Neural-network predictions for materials that may not exist:

With ML-r²SCAN, we obtain for TiCoGa5 (#139) a density of 7.20 g/cm³.